Surrogate-model predictions (not simulated directly)

Sr$_{2}$SiO$_{4}$ (strontium orthosilicate) (I4/mmm) by an ML model of an optimally tuned hybrid → predicted energy gap 6.93 eV
C12H9Br3N2Zn (C2/m) by ML-r2SCAN+rVV10 → predicted energy gap 2.55 eV
Pt5GaGe (P4/mmm) by ML-r2SCAN → predicted energy gap 0.00 eV
LaVO$_{4}$ (lanthanum vanadate) (P2$_{1}$/c) by ML-r2SCAN → electronic contribution to the dielectric constant from r2SCAN 4.21
LiCrS2 (P-3m1) by ML-r2SCAN → CBM effective mass 1.24 m₀
ordered Fr$_{2}$Si$_{0.25}$Ge$_{0.75}$Te$_{3}$ (P1), $\mathrm{Bi_{Te}}$ center, at the allowed chemical potentials that minimize its formation energy by ML-r2SCAN+rVV10 with HSE06 band edges (remark: further charges may be stable) → defect formation energy at mid-gap 1.50 eV
K$_{2}$Li$_{3}$GaO$_{4}$ (Ibam) by ML-r2SCAN → shear modulus of elasticity 34.9 GPa
film of Cr$_{3}$Ge on O-terminated diamond (110) by ML-r2SCAN → areal energy density of the interface -1.46 J m-2